Estimated by a model fitted to DFT

At the ML-estimated r²SCAN+rVV10 level, R-3c GaF3(0001) on Pnma SrCaGe(001) shows a work of separation W_sep of 2.72 J/m2. According to ML-estimated r²SCAN+rVV10, the Pnma Ca2Sn(001)/Cmc21 Cs2S3(110) interface has a work of separation W_sep of 0.99 J/m2. According to ML-estimated r²SCAN+rVV10, the Pmmn Ag3Sn(100)/P21212 Pd7Se4(110) interface has a work of separation W_sep of 2.03 J/m2. According to ML-estimated r²SCAN+rVV10, the Fd-3m HfMo2(110)/R-3m RbNdS2(10-14) interface (remark: this method failed a lab check: work of separation) has a work of separation W_sep of 1.51 J/m2.